# Values estimated by a neural network for known or invented materials

Task: estimate the ML-r²SCAN result for La8Sc6In6Ga [No. 38].
Answer: spectral width of the indefinite-permittivity range 0.00 eV

Q: What does ML-r²SCAN give for CoRh2InB [P4/mmm]?
A: The resistivity × MFP along the best axis is 21 ×10⁻¹⁶ Ω m².

Q: What does ML-r²SCAN give for V2AlC [P63/mmc]?
A: The widest gap in the phonon density of states is 234 cm-1.

Task: estimate the ML-r²SCAN result for Zr2PdSn3 [P-4m2].
Answer: vm 2.6 km s⁻¹

Q: What does ML-r²SCAN give for CeScNi2 [No. 38]?
A: The visible light transmission (VLT) through a 10 nm film is 22 %.

Task: estimate the ML-r²SCAN result for Ti4Ga3B8Ru6Au3 [No. 129].
Answer: density of states at the Fermi energy 0.28 per eV per atom

Q: What does ML-r²SCAN give for Ca3Zr6Sc3Fe8Ir4 [No. 38]?
A: The lowest plasmon energy is 13 eV.

Q: What does ML-r²SCAN give for NbIr4Pt [No. 216]?
A: The average volume per atom is 15 Å3/atom.

Task: estimate the ML-r²SCAN result for Y4Fe9Au3O24 [No. 65].
Answer: net magnetization 0.00 T

Task: estimate the ML-r²SCAN result for Ni20AlGe14 [Fm-3m].
Answer: average interband contribution to Im(ε) in the 800–2500 nm range 37

Q: What does ML-r²SCAN give for Zn2HfF8 [No. 12] (T/K = 300)?
A: The c-axis lattice thermal conductivity is 2.7 W/(m·K).

Q: What does ML-r²SCAN give for VCr2FeN [No. 123]?
A: The λ × ρ0 is 13 ×10⁻¹⁶ Ω m².